Properties predicted by machine learning for known or invented materials (not simulated directly)

We ran ML-r2SCAN+rVV10 on PtAs2S6 [C2] (at 300 K) and found that its four-phonon scattering as a percentage of all scattering of heat-carrying phonons is 6.4.
When LaP5 (lanthanum phosphide) [P2_1/m] (temperature: 300 K) is calculated with ML-r²SCAN, the four-phonon scattering as a percentage of all scattering of heat-carrying phonons is 8.0.
We ran ML-r2SCAN+rVV10 on Na2MnGe2Se6 [I4/mcm] (temperature: 300 K) and found that its four-phonon scattering as a percentage of all scattering of heat-carrying phonons is 20.8.
When SrGe2O5 [Pbam] (temperature: 300 K) is calculated with ML-r²SCAN, the four-phonon scattering as a percentage of all scattering of heat-carrying phonons is 2.85.
When ordered BaTe0.5Se0.5 [P6_3/mmc] (temperature: 300 K) is calculated with ML-r2SCAN+rVV10, the four-phonon scattering as a percentage of all scattering of heat-carrying phonons is 12.4.
We ran ML-r2SCAN+rVV10 on CaMg2Sb2 (calcium magnesium antimonide) [P-3m1] (temperature: 300 K) and found that its four-phonon scattering as a percentage of all scattering of heat-carrying phonons is 8.7.
We ran ML-r2SCAN+U on ordered Ba1.5Ca0.5PbO4 [P4mm] (temperature: 300 K) and found that its four-phonon scattering as a percentage of all scattering of heat-carrying phonons is 21.0.
We ran ML-r²SCAN on Si2AlP [I-42d] (at 300 K) and found that its four-phonon scattering as a percentage of all scattering of heat-carrying phonons is 6.2.
When H9C11N3O [P-1] (at 300 K) is calculated with ML-r2SCAN+rVV10, the four-phonon scattering as a percentage of all scattering of heat-carrying phonons is 20.5.
When LaY3S6 [P21/m] (at 300 K) is calculated with ML-r²SCAN, the four-phonon scattering as a percentage of all scattering of heat-carrying phonons is 3.91.
We ran ML-r2SCAN+U on AmWO4 [P21/c] (at 300 K) and found that its four-phonon scattering as a percentage of all scattering of heat-carrying phonons is 6.5.
When Zn2BeSe3 (zinc beryllium selenide) [Imm2] (temperature: 300 K) is calculated with ML-r²SCAN, the four-phonon scattering as a percentage of all scattering of heat-carrying phonons is 9.5.
When Rb2LiNbSe4 (rubidium lithium niobium selenide) [P-1] (temperature: 300 K) is calculated with ML-r2SCAN+rVV10, the four-phonon scattering as a percentage of all scattering of heat-carrying phonons is 21.2.
We ran ML-r2SCAN+rVV10 on AlOCl [Pmmn] (temperature: 300 K) and found that its four-phonon scattering as a percentage of all scattering of heat-carrying phonons is 6.1.
We ran ML-r2SCAN+U on MgFe3O(PO4)3 [R3m] (at 300 K) and found that its four-phonon scattering as a percentage of all scattering of heat-carrying phonons is 25.1.
When K2Sr2AsPO8 [P2_1] (temperature: 300 K) is calculated with ML-r²SCAN, the four-phonon scattering as a percentage of all scattering of heat-carrying phonons is 24.0.
When spinel AgIn5S8 (temperature: 300 K) is calculated with ML-r²SCAN, the four-phonon scattering as a percentage of all scattering of heat-carrying phonons is 10.8.
We ran ML-r2SCAN+rVV10 on ordered Hg0.5Zn0.5Se [P1] (temperature: 300 K) and found that its four-phonon scattering as a percentage of all scattering of heat-carrying phonons is 28.6.
When MgFe3O(TaO4)3 [P21/m] (at 300 K) is calculated with ML-r2SCAN+U, the four-phonon scattering as a percentage of all scattering of heat-carrying phonons is 7.1.
When ordered Mg0.5Hg0.5SnP2 [I-42m] (temperature: 300 K) is calculated with ML-r2SCAN+rVV10, the four-phonon scattering as a percentage of all scattering of heat-carrying phonons is 21.9.
We ran ML-r²SCAN on Mg6Se5Po [C2/m] (temperature: 300 K) and found that its four-phonon scattering as a percentage of all scattering of heat-carrying phonons is 13.1.
When CdSr2Mg2Si4O14 [C2] (temperature: 300 K) is calculated with ML-r2SCAN+U, the four-phonon scattering as a percentage of all scattering of heat-carrying phonons is 8.9.
We ran ML-r²SCAN on Ca2Ga2ZrS5 [C2/c] (at 300 K) and found that its four-phonon scattering as a percentage of all scattering of heat-carrying phonons is 19.5.
When Ba2WO5 (barium tungsten oxide) [Fmmm] (temperature: 300 K) is calculated with ML-r²SCAN, the four-phonon scattering as a percentage of all scattering of heat-carrying phonons is 15.5.